Compound  Symmetry  System  Method  Remark  Result
Zn2SeTe  R3m  (01-18) surface  ML-r²SCAN+rVV10  -  surface energy per unit area 0.5 J/m2
manganese in cobalt at 500 K  -  -  ML-r2SCAN  -  Gibbs energy of GB segregation -0.3 eV
SmCsO2  P6_3/mmc  V_O center  ML-DD-RSH-CAM  further charges may be stable; 4f levels left out  trap level E_t − E_v (+1/0) 5.0 eV
film of hexagonal WSe2(0001) on fluorite CaF2(110)  -  -  ML-r²SCAN+rVV10  this method failed a lab check  interfacial work of separation 0.3 J/m2
Pd2Si on 6H-SiC(000-1)  -  -  ML-r2SCAN  -  interfacial energy 1.8 J/m2
WMgO4  C2/c  -  ML-r2SCAN  -  estimated band gap E_g 4.0 eV
HfN  Fm-3m  -  ML-r2SCAN  -  electrical resistivity at 300 K 14 uOhm cm
Ac2Sn2O7  Fd-3m  temperature: 300  ML-r²SCAN+rVV10  -  directionally averaged lattice thermal conductivity κ_l at 300 K for a monoisotopic composition (Peierls–Boltzmann equation, r2SCAN) 6 W/m·K
Ta16B15  Cmm2  B and Ta on each other's sites, charge: 0  ML-r2SCAN  -  ΔE for site exchange of a nearby atom pair 8.8 eV
SnSrK2S  P4/mmm  -  ML-r²SCAN+rVV10  -  bulk modulus 25 GPa
amorphous Fe62B26C6Ta6  -  -  ML-r2SCAN  a learned potential made the glass  mass density (ρ) 8.1 g/cm3
a-SiMgON (28.7 at.% Si, 13.5 at.% Mg, 31.2 at.% O and 26.6 at.% N)  -  -  ML-r²SCAN with HSE06's shift  a learned potential made the glass; this method failed a lab check  estimated E_Tauc 5.1 eV
Al2BaSe3  P-3m1  neutral V_Se center, in the selenium-rich limit  ML-r²SCAN+rVV10  -  E_form 3.3 eV
Bi8K2Se13  C2/m  -  ML-r²SCAN+rVV10  -  bulk modulus 33 GPa
Ga5As3O3  Pmm2  Ni_Ga center  ML-DD-RSH-CAM  further charges may be stable  trap level E_t − E_v (0/−1) 0.4 eV
amorphous SiO2/HfO2 interface modified by an oxide layer of 50 at.% Li and 50 at.% Zr on a cation basis  -  -  ML-r2SCAN  a learned potential made the glass; this method failed a lab check; the HfO2 is largely crystalline  V_t shift -0.56 V
P42/mnm TiO2(110) on I41/amd GdVO4(100)  -  -  ML-r²SCAN+rVV10 with HSE06 band edges  4f levels left out  valence band offset ΔE_v (positive if lower in GdVO4) 0.9 eV
W4TbNa5O16  I-42m  (1 0 0) slab, from the bulk band edges  ML-r2SCAN  4f levels left out  ionization potential 7.2 eV
CdCa2Sr6Br18  P-1  -  ML-r2SCAN  -  ΔE_f -2.2 eV atom⁻¹
β-Al0.75Ga1.25O3/β-Al1.25In0.25Ga0.5O3 on β-Al1.25Ga0.75O3(−201)  -  -  an ML model of a dielectric-dependent hybrid with spin–orbit coupling  this method failed a lab check  valence band offset ΔE_v (positive if lower in β-Al1.25In0.25Ga0.5O3) -0.1 eV
α-Pt2Si(112)/antifluorite Na2O(111) contact  -  -  ML-r²SCAN+rVV10 with HSE06 band edges  this method failed a lab check  n-type barrier height 2.7 eV
BaBPO5  P3121  -  ML-r2SCAN  without LO-TO splitting  highest-frequency Γ mode without LO–TO splitting 1239 1/cm
Ga2Pd2Sr  P4/nmm  -  ML-HSE06  -  estimated band gap E_g 0.0 eV
AlCd2AgO4  I-42m  Y_Cd center  ML-DD-RSH-CAM  further charges may be stable  trap level E_t − E_v (+1/0) 2.2 eV
InCd2AgS4  I-42m  Pd_Cd center  ML-HSE06  further charges may be stable  trap level E_t − E_v (+1/0) 0.2 eV
amorphous In76Sc24 oxide  -  -  ML-r²SCAN+rVV10  a learned potential made the glass  Young's modulus of elasticity 113 GPa
SnAg4Mg3  P-42m  -  ML-r2SCAN  -  plasma energy 6.2 eV
Ga2CuAsS2  P2_1  -  ML-r²SCAN+rVV10  -  directionally averaged lattice thermal conductivity κ_l at 300 K for a monoisotopic composition (Peierls–Boltzmann equation, r2SCAN) 10 W/m·K
GaCuPd4P  P4/mmm  (2 1 1) slab  ML-r2SCAN  -  surface energy per unit area 1.3 J/m2
Ca2AuAs  Amm2  -  ML-r2SCAN  -  estimated band gap E_g 0.0 eV
amorphous Y47Si42Ta11 oxide  -  -  ML-HSE06  a learned potential made the glass  estimated electronic gap counting tail states 5.4 eV
Al2Ca3N4  Pnna  -  ML-r2SCAN  -  average linear thermal expansion coefficient at 300 K 9 ppm/°C